| formula | functional | specific interfacial energy [J/m²] |
|---|---|---|
| LaZn contact on CdZnTe2(001) | ML-r2SCAN | -1.41 |
| CoGa3 contact on BAs(110) | ML-r2SCAN | 1.19 |
| Ag3In on InGaAs2(110) | ML-r2SCAN | 0.61 |
| CoGa contact on BAs(001) | ML-r2SCAN | 0.95 |
| ScCu contact on BeTe(001) | ML-r2SCAN | -0.37 |
| La2Ni3 contact on GaN(10-10) | ML-r2SCAN | 0.01 |
| Pd2As contact on diamond(110) | ML-r2SCAN | 4.45 |
| Li contact on c-BN(001) | ML-r2SCAN | 2.37 |
| Ta2C on AlGaAs2(001) | ML-r2SCAN | 1.30 |
| MgIn contact on Ga2AsP(001) | ML-r2SCAN | 0.31 |
| Zr3Au contact on InP(001) | ML-r2SCAN | -1.02 |
| TaTe2 contact on InGaP2(001) | ML-r2SCAN | 0.65 |
| PdSi on GaN(000-1) | ML-r2SCAN | 1.17 |
| PtSn4 contact on CdSe(000-1) | ML-r2SCAN | 0.47 |
| Zr3In contact on ZnS(110) | ML-r2SCAN | -0.61 |
| Ni3Al on ZnO(0001) | ML-r2SCAN | 0.07 |
| TaC contact on GaN(000-1) | ML-r2SCAN | -0.25 |
| Hf3Ge2 contact on Si(110), with Er segregation | ML-r2SCAN | 0.20 |
| ZrNi2Si2 contact on AlN(0001) | ML-r2SCAN | 2.12 |
| ScPt on AlAs(001) | ML-r2SCAN | 0.49 |
| Hf3Si2 contact on N-terminated diamond(001) | ML-r2SCAN | 2.09 |
| Nb3Sn contact on ZnTe(110) | ML-r2SCAN | 0.96 |
| Pt3Ga contact on Cd2SeTe(001) | ML-r2SCAN | 0.77 |
| LaSn3 contact on 4H-SiC(0001) | ML-r2SCAN | 1.43 |